Ca7Mn4VO12 (P3m1) | ML-PBE0 | predicted bandgap energy: 3.40 eV
Pr2Hf2O7 (Fd-3m) | ML-hybrid DFT (HSE06) (remark: 4f levels left out) | predicted bandgap energy: 5.58 eV
RbSH·H2O (Cmc21) | ML-G0W0 with spin-orbit coupling | predicted bandgap energy: 6.38 eV
orthorhombic Al$_4$BaO$_{12}$Sr$_3$Ti (Cmcm) | ML-hybrid DFT (HSE06) | predicted bandgap energy: 5.35 eV
tetragonal BaCl$_2$F$_2$Sr (P4mm) | ML-DD-r2SCANH with spin-orbit coupling | predicted bandgap energy: 9.21 eV
NiGeSe3 (P21/m) | ML-hybrid DFT (HSE06) | predicted bandgap energy: 0.18 eV
rhombohedral NaRhS$_2$ (R$\bar{3}$m) | ML-hybrid DFT (HSE06) | predicted bandgap energy: 2.05 eV
tetragonal Mg$_2$O$_4$V (P4$_1$22) | ML-hybrid DFT (HSE06) | predicted bandgap energy: 2.92 eV
SrCuScS3 (Cmcm) | ML-DD-r2SCANH with spin-orbit coupling | predicted bandgap energy: 2.10 eV
orthorhombic Bi$_{12}$CdGa$_{11}$O$_{48}$ (Cmmm) | ML-hybrid DFT (HSE06) | predicted bandgap energy: 0.00 eV
K3Li3ZrZnTeO9 (C2) | ML-hybrid DFT (HSE06) | predicted bandgap energy: 4.53 eV
tetragonal As$_{16}$FeGa$_7$In$_8$ (I$\bar{4}$2m) | ML-hybrid DFT (HSE06) | predicted bandgap energy: 0.70 eV
rhombohedral AuRhSe$_2$ (R$\bar{3}$m) | ML-hybrid DFT (HSE06) | predicted bandgap energy: 1.00 eV
orthorhombic AgInSe$_3$Zr (Cmcm) | ML-hybrid DFT (HSE06) | predicted bandgap energy: 0.66 eV
NaEuTa4O12 (P21/c) | ML-hybrid DFT (HSE06) | predicted bandgap energy: 3.52 eV
orthorhombic K$_2$Se$_4$SiZn (Fddd) | ML-hybrid DFT (HSE06) | predicted bandgap energy: 3.40 eV
monoclinic Br$_8$Sr$_3$Tl$_2$ (Pm) | ML-hybrid DFT (HSE06) | predicted bandgap energy: 4.83 eV
tetragonal Cd$_{13}$Li$_2$PuS$_{16}$ (I$\bar{4}$2m) | ML-hybrid DFT (HSE06) | predicted bandgap energy: 1.65 eV
orthorhombic AgBiRb$_2$ (Cmcm) | ML-hybrid DFT (HSE06) | predicted bandgap energy: 1.42 eV
AgRhSe2 (R-3m) | ML-hybrid DFT (HSE06) | predicted bandgap energy: 0.99 eV
rhombohedral BrCs$_3$H$_{12}$Sb$_{12}$ (R$\bar{3}$m) | ML-hybrid DFT (HSE06) | predicted bandgap energy: 1.68 eV
monoclinic Ge$_2$LaO$_7$Sc (C2) | ML-hybrid DFT (HSE06) | predicted bandgap energy: 5.82 eV
rhombohedral PbS$_2$Se$_4$V$_2$ (R3m) | ML-hybrid DFT (HSE06) | predicted bandgap energy: 0.00 eV
monoclinic Ga$_3$PS$_2$Se (Cm) | ML-hybrid DFT (HSE06) | predicted bandgap energy: 2.03 eV
monoclinic BiCs$_3$O (Cm) | ML-G0W0 with spin-orbit coupling | predicted bandgap energy: 1.54 eV
orthorhombic Ca$_3$CdS$_{15}$Se$_4$Tl$_9$ (P2$_1$2$_1$2$_1$) | ML-hybrid DFT (HSE06) | predicted bandgap energy: 0.09 eV
rhombohedral O$_{50}$P$_2$W$_{15}$ (R$\bar{3}$) | ML-hybrid DFT (HSE06) | predicted bandgap energy: 2.94 eV
tetragonal HfLa$_2$N$_2$S$_2$ (I4/mmm) | ML-hybrid DFT (HSE06) | predicted bandgap energy: 1.69 eV
hexagonal CsS (P$\bar{6}$2m) | ML-hybrid DFT (HSE06) | predicted bandgap energy: 2.79 eV
GeP2N4 (Pna21) | ML-hybrid DFT (HSE06) | predicted bandgap energy: 4.27 eV
monoclinic O$_{12}$SbW$_2$Y$_3$ (Pc) | ML-hybrid DFT (HSE06) | predicted bandgap energy: 2.92 eV
NaDy2USe4 (P2/m) | ML-hybrid DFT (HSE06) (remark: 4f levels left out) | predicted bandgap energy: 0.00 eV